# Machine-learning estimates for materials that may not exist (not simulated directly)

When amorphous Si84C8La8 oxynitride with 65% N is calculated with ML-r²SCAN with HSE06's shift (remark: a learned potential made the glass; this method failed a lab check), the estimated Tauc gap energy E_T is 4.60 eV.